Estimates, from a fitted model

Columns: ML-estimated bandgap [eV]; ML-estimated Debye temperature [K]; ML-estimated compression modulus [gigapascals]; ML-estimated heat of formation [eV/at.]
ZnK6Te4: 2.72 159 17.0 -1.13
SrMn0.02TePd0.98S6: 1.33 228 35.6 -0.59
SnK2C4O8: 3.79 305 30.5 -1.57
K0.84Rb0.16Sm2Ag3Se5: 1.66 202 46.5 -1.25
MgSrBaSO6: 6.25 442 89 -2.82
CuFeS1.6Te0.4: 0.43 277 67 -0.45
Tl3Pd0.96Fe0.04Cl5 [Pbca]: 1.67 125 18.4 -0.96
TiNa8O6: 3.63 497 60 -2.00
RbTbS4: 2.44 260 44.2 -1.46
NiO0.91F0.09: 3.81 575 187 -1.31
Hg3Ga6In2Mg2S17: 2.77 244 47.0 -0.86
FeCsS0.95Se0.05: 1.59 166 20.2 -0.89
CaIn2SnS6: 1.76 256 49.9 -1.01
Mo4LaLi5O16: 3.76 374 54 -2.38
GaAgSn3Se8: 1.42 180 32.7 -0.46
BiH4RhSe2O11: 2.43 295 44.9 -0.98
Cd2.9In0.1As2: 0.38 184 56 -0.12
Cs2Cu3Ga16O28: 2.87 436 135 -2.07
Nd0.96Ho0.04P5O14: 7.53 435 55 -2.67
Zr2Tb2O7: 4.71 521 170 -3.84
InCdNaSiS5: 3.10 243 34.1 -0.94
Rh0.4Al0.6I3: 1.71 116 11.4 -0.62
NaSbS3: 2.05 210 22.0 -0.59
Sr0.5GePb0.5S3: 2.44 234 36.7 -0.88
ZnBaS2: 3.40 280 52 -1.73
In0.85Ga0.15P0.8Sb0.2: 1.03 280 67 -0.30
Sr0.25Ca0.75TaNO2: 2.41 498 178 -2.61
CsHg2YTe4: 1.40 127 21.5 -0.87
BeRb2Ge3Te8: 1.03 144 16.7 -0.44
NaK2PS4: 3.63 234 20.4 -1.17
Cs2WO0.46Cl5.54: 1.27 141 14.5 -1.75
YbMg2VO6: 3.15 511 126 -3.13